Machine-learning estimates, not calculations

Task: estimate the surrogate r2SCAN+rVV10 result for a hexagonal scandium diboride (112̄0)/hexagonal erbium(101̄0) stack.
Answer: work of separation 3.79 J/m²

Task: estimate the surrogate r2SCAN+rVV10 result for a cubic Ti₃AlC(100)/hexagonal YCu₅(0001) stack.
Answer: work of separation 3.12 J/m²

Task: estimate the surrogate r2SCAN+rVV10 result for a tantalum nitride (101̄0) [P6̄m2]/tetragonal pentaniobium trisilicide (100) stack.
Answer: work of separation 2.57 J/m²

Q: What does surrogate r2SCAN+rVV10 give for a rhombohedral Sr₃P₂O₈(011̄2)/orthorhombic scandium aluminate (001) stack?
A: The work of separation is 1.7 J/m².

Task: estimate the surrogate r2SCAN+rVV10 result for a hexagonal cobalt(101̄0)/cubic tantalum carbide (100) stack.
Answer: work of separation 2.78 J/m²

Task: estimate the surrogate r2SCAN+rVV10 result for a cubic Nb₃Au(100)/tetragonal Nb₃Si(100) stack.
Answer: work of separation 4.8 J/m²

Q: What does surrogate r2SCAN+rVV10 give for an orthorhombic platinum digermanide (110)/hexagonal ytterbium disilicide (112̄1) stack?
A: The work of separation is 1.65 J/m².

Task: estimate the surrogate r2SCAN+rVV10 result for a cubic VIr₃(110)/cubic Nb₃Te(110) stack.
Answer: work of separation 6.24 J/m²